These calculated values have been blurred a little, so none is exact

Crystal; Symmetry; System; Method; Remark; Result
diamond; -; substitutional Sn on the C site in the first coordination shell of As on the C sublattice; approximate HSE06; As_C–Sn_C(0) may not be converged; neutral-state association energy -2.53 eV
HfZrO4; Pc; Sc on Hf's site next to Ta on Hf's site, an ordered alloy; approximate HSE06; "some electrons of Sc_Hf–Ta_Hf(-4) may be the host's own; some electrons of Ta_Hf(-3) may be the host's own"; binding energy associated with Sc_Hf(-1) + Ta_Hf(-3) → Sc_Hf–Ta_Hf(-4) 0.15 eV
hexagonal La2O3; P-3m1; substitutional Sr on the La site directly beside N on the O sublattice; approximate HSE06; N_O(+4) may not be converged; binding energy of the pair in charge state +3 0.57 eV
fluorite CaF2; -; V_F-V_F pair; approximate HSE06; -; binding energy (positive if they attract) (v_F(+1) + v_F(+1) → v_F–v_F(+2)) -0.88 eV
crystalline InGaZnO4, with Ga and Zn ordered in rows; -; Li_Zn-V_Ga complex; approximate HSE06; "the host may rearrange around Li_Zn–v_Ga(-1); Li_Zn–v_Ga(-3) can rearrange into a lower defect; Li_Zn–v_Ga can rearrange into a lower defect"; thermodynamic charge transition level (-1/-3) from the valence band 2.47 eV
anatase TiO2; I41/amd; N substituting for O next to N in place of one O atom; approximate HSE06; a level of N_O–N_O may be missing; energy of the +2/-2 transition above the valence band top 3.31 eV
BAs; -; vacancy-assisted Hf on B sites (with V_B) carrying total charge -2, zinc-blende; approximate r2SCAN; "In r2SCAN the search met a form with two or more host atoms on other elements' sites, 1.5 eV under the path's top; In r2SCAN, at the lowest form, the triplet lies only +0.37 eV from the closed shell before it relaxes, and it has a path only in the smaller cell"; migration enthalpy (in all three dimensions) 3.48 eV
zinc-blende AlAs; -; S_int^-2; approximate HSE06; -; kinetic barrier to long-range diffusion (in all three dimensions) 1.67 eV
2H-AlN; -; complex of Ti on the Al sublattice and Be occupying one Al site at nearest-neighbour separation; approximate HSE06; -; binding energy (positive if they attract) (Be_Al(-1) + Ti_Al(+1) → Be_Al–Ti_Al(0)) 0.72 eV
monoclinic ZrO2; P21/c; Si atom occupying a Zr site next to interstitial F; approximate HSE06; "Si_Zr–F_i(+1) can rearrange into a lower defect; the host may rearrange around Si_Zr–F_i(0); Si_Zr–F_i can rearrange into a lower defect; the host may rearrange around Si_Zr–F_i(+1)"; +1/0 level relative to the VBM -0.01 eV
silicon; -; Al_Si with a neighbouring V_Si carrying total charge -1; approximate HSE06; In r2SCAN, at the lowest form, the triplet lies only +0.06 eV from the closed shell before it relaxes, and it has a path only in the smaller cell; hopping barrier for long-range diffusion (in all three dimensions) 1.73 eV
α-Al2O3; -; iron replacing an aluminum atom; approximate HSE06; -; +2/+1 ionization level above the VBM 0.87 eV
zinc-blende GaSb; -; Be on Ga's site next to Ga on Sb's site; approximate HSE06; Ga_Sb(0) may not be converged; reaction energy gain for Be_Ga(-1) + Ga_Sb(0) → Be_Ga–Ga_Sb(-1) 0.02 eV
GaN; -; +4 state of Ge on interstitial sites, wurtzite; approximate r2SCAN; In r2SCAN a form with the displaced host atom further from the guest, or the host further rearranged, lies up to 0.5 eV below the lowest compact form; kinetic barrier to long-range diffusion (within the (0 0 1) plane) 1.9 eV
monoclinic HfO2; -; Sr_Hf substitutional defect directly beside the La_Hf substitutional defect; approximate HSE06; the host may rearrange around La_Hf–Sr_Hf(-1); charge transition level (-1/-3) below the conduction band minimum 4 eV
beta-Ga2O3; C2/m; vacant O site with the Zr_Ga substitutional defect as its nearest neighbour; approximate HSE06; -; thermodynamic charge transition level (+1/0) from the valence band 4.29 eV
rock-salt MgO; -; V_Mg vacancy next to interstitial hydrogen; approximate HSE06; -; binding energy (positive if they attract) (v_Mg(-1) + H_i(+1) → v_Mg–H_i(0)) 2.46 eV
bulk 2H-MoS2; -; single Mo vacancy as a nearest neighbour of N substituting for S; approximate HSE06; "the host may rearrange around N_S–v_Mo(-2); N_S–v_Mo can rearrange into a lower defect"; complex binding energy, N_S(-1) + v_Mo(-1) → N_S–v_Mo(-2) -0.35 eV
rhombohedral LaAlO3; -; Si_Al-V_O pair; approximate HSE06; -; E_B (neutral) 0.34 eV
zinc-blende SiGe; -; B occupying one Si site adjacent to the As_Si substitutional defect, an ordered alloy; approximate HSE06; "As_Si–B_Si(0) can rearrange into a lower defect; B_Si(-1) can rearrange into a lower defect"; energy gain upon As_Si(+1) + B_Si(-1) → As_Si–B_Si(0) 0.26 eV
HfSiO4; -; S_O–V_O pair in charge state +2, zircon-type; approximate HSE06; -; migration barrier (in all three dimensions) 2.23 eV
quartz-type GeO2; -; Al on Ge's site next to interstitial H; approximate HSE06; -; stabilization energy of the pair in Al_Ge(0) + H_i(+1) → Al_Ge–H_i(+1) 0.55 eV
3C-SiC; F-43m; B on the Si site paired with O in place of one C atom; approximate HSE06; -; neutral-state association energy 4.26 eV
BN; F-43m; Cl_int in the -1 charge state, zinc-blende; approximate r2SCAN; "The final single points moved r2SCAN's barrier by +0.13 eV, so it depends on the k-points, or on which electronic state a run finds; At the highest saddle the closed shell isn't the lowest electronic state; If the spin changes on the way, to 2 unpaired electrons, the barrier in r2SCAN in the smaller cell could be as low as 2.69 eV"; migration enthalpy (in all three dimensions) 2.65 eV